# Approximate values from a learned model for materials that may not exist (not first-principles results)

* Sr12Be17O29 (F-43m): ML-r²SCAN estimated bandgap energy 3.64 eV
* Al₄Ti₄ZrHf₃ (R3m, #160), interstitial aluminum (Alᵢ) diffusion, path: the easiest: ML-r²SCAN on a learned potential's paths migration energy barrier 0.77 eV
* Rh(001) on Ta2O5(110) (B-type pentoxide structure): ML-r²SCAN+rVV10 with HSE06 band edges Schottky barrier height for electrons 2.04 eV
* iridium (Fm3̄m, #225), dilute Mn impurity: ML-r²SCAN E_sol relative to the pure solute element -0.92 eV